Surrogate-model predictions

monoclinic hafnium oxide [P2<sub>1</sub>/c], pair made of a P-for-O substitution and N in an interstitial position / ML-predicted HSE06 / pair binding energy (P<sub>O</sub>[1+] + N<sub>i</sub>[1+] -> (P<sub>O</sub>-N<sub>i</sub>)[2+], positive means attraction) 2.87 eV
4H-silicon carbide, pair made of an Al-for-C substitution and a N-for-C substitution / surrogate HSE06 / pair binding energy (Fermi level at the conduction band minimum, positive means attraction) 0.74 eV
monoclinic zirconia, pair made of a vacant Zr site and Ni in an interstitial position / estimated HSE06 / pair binding energy (neutral pair from neutral constituents, positive means attraction) 5 eV
silicon (Si), vacancy-assisted diffusion of substitutional Bi on Si sites, neutral charge state / ML-estimated r2SCAN / migration barrier 1.94 eV
gallium nitride (GaN), pair made of an Y-for-Ga substitution and O in an interstitial position / ML-HSE06 / pair binding energy (Y<sub>Ga</sub>[0] + O<sub>i</sub>[1+] -> (Y<sub>Ga</sub>-O<sub>i</sub>)[1+], positive means attraction) 0.53 eV
wurtzite AlN [P63mc], Fe on Al's site next to Fe on Al's site / estimated HSE06 (remark: shallow levels aren't counted) / ε(0/1−) − E<sub>v</sub> 3.33 eV